# Learned estimates of DFT results for real and hypothetical materials (not calculations)

(001) Pt2GePSe2 surface (P21, #4) by an ML model of the study of adsorption in HSE06 (starting from r2SCAN's structures) -> adsorption energy of H by HSE06 -0.37 eV
Bi3PdPt8 (Amm2), (120) surface by ML-DFT (r2SCAN) -> adsorption energy of O by r2SCAN 1.27 eV
ThNiIrGa2 (P4/nmm), (112) surface by ML-DFT (r2SCAN) -> adsorption energy of H by r2SCAN -0.76 eV
(10-11) CrTi3S6 surface (P-31c, #163) by an ML model of the study of adsorption in HSE06 (starting from r2SCAN's structures) -> adsorption energy of OH by HSE06 -0.64 eV